However they are worded, all statements below give machine-learned estimates of the named method's results, not calculations or measurements. Some random noise has been added.

For substitutional magnesium on the Si site where Sc₀.₉Hf₀.₁O₁.₅₅ meets silicon(100) (remark: an idealized interface; a learned potential made the glass), the segregation energy per atom (most stable interface position minus a position inside the semiconductor) expected from estimated DFT (r2SCAN) is -2.2 eV.
Note that the estimated hybrid DFT (HSE06) sequential binding energy (energy with which the preformed neutral cluster holds one further neutral interstitial) for the complex formed when the titanium interstitial joins the B2V cluster in diamond cubic Si (Fd-3m) is 3.8 eV.
The entry for the Ni_i-Zn_i associate in Ge records the estimated hybrid DFT (HSE06) binding energy (neutral defects, positive if bound) as 0.9 eV.
Applied to tin(100) on ruthenium monosilicide (110) (caesium chloride type) with 0.62 ML of hydrogen where the two meet (remark: this method has passed no lab check, and failed one on pairs that react), estimated r2SCAN+rVV10 gives the work of separation (relaxed, with the impurity staying on whichever surface gives the lower energy) as about 1.1 J/m^2.
At the estimated DFT (r2SCAN) level, the relaxed work of separation (impurity left on the energetically preferred surface) for the interface between indium(101) and tantalum nitride (110) (rock salt structure) containing boron at 11.0 atoms per nm² (remark: not checked against measurements) is 1.3 J/m^2.
Estimated r2SCAN+rVV10 predicts the work of separation after relaxation for antimony(0001)/titanium dioxide (110) (rutile structure) with aluminum at 1.50 monolayer coverage between film and substrate (remark: this method failed a lab check: a work of adhesion's change between two substrates) to be about 0.9 J/m^2.
For reference, the estimated DFT (r2SCAN) segregation energy for selenium substituting for Si at the plane of contact between NbAu₂ and silicon(100) (remark: an idealized interface) is -2.0 eV.
Applied to silver(111) deposited over oxygen at an areal density of 6.0 nm^-2 on zirconia(1̄11) (baddeleyite structure) (remark: not checked against measurements), estimated DFT (r2SCAN) gives the work of separation as 0.8 J/m^2.
